Surrogate-model predictions

| compound | method | remark | work of separation [J/m²] |
|---|---|---|---|
| ThO2(110) deposited on CaF2(110) | estimated r²SCAN+rVV10 | - | 2 |
| LaCd(110) deposited on Y2O3(110) | estimated r²SCAN+rVV10 | this method failed a lab check: work of separation | 2.1 |
| LaCu2(10-11) deposited on SrTl(110) | estimated r²SCAN+rVV10 | - | 1.5 |
| CuTe(001) deposited on AlN(0001)A | estimated r²SCAN+rVV10 | this method failed a lab check: work of separation | 0.3 |